| Crystal | Symmetry | System | Functional | Remark | (0/1-) thermodynamic transition level above the valence band edge [eV] |
|---|---|---|---|---|---|
| C$_9$H$_{10}$BrNO | Cc | Br-site Te | ML-HSE | further charges may be stable | 2.6 |
| InN | F$\bar{4}$3m | In-site Mg | ML-r²SCAN with HSE06 band edges | further charges may be stable | 0.1 |
| wurtz-stannite Ag$_2$CdGeS$_4$ | - | Cd monovacancy | ML-r²SCAN with HSE06 band edges | further charges may be stable | 0.3 |
| CaTi$_2$O$_5$ | Pbam | H interstitial defect | ML-HSE | further charges may be stable | 4.1 |
| BaSrGe | Pnma | Ba-site K | ML-HSE | further charges may be stable | 0.0 |
| Ni6GeO8 | Fm-3m | F on O's site | ML-r²SCAN with HSE06 band edges | further charges may be stable | 4.0 |
| NbS$_4$ | C2/c | S-site N | ML-r²SCAN+rVV10 with HSE06 band edges | further charges may be stable | 0.9 |
| InAl7N8 | Cm | Sn on In's site | ML-r²SCAN with HSE06 band edges | further charges may be stable | 4.2 |
| Cu2ZnSnS4 | I-42m | As on S's site | ML-DD-RSH-CAM | further charges may be stable | 1.2 |
| Li11ZnAg9W6O18F22 | R-3 | O vacancy | ML-DD-RSH-CAM | further charges may be stable | 4.2 |
| Zn3O(SO4)2 | P21/m | Li on Zn's site | ML-DD-RSH-CAM | further charges may be stable | 2.4 |
| Mg$_2$SeS | P3m1 | S-site P | ML-r²SCAN with HSE06 band edges | further charges may be stable | 1.6 |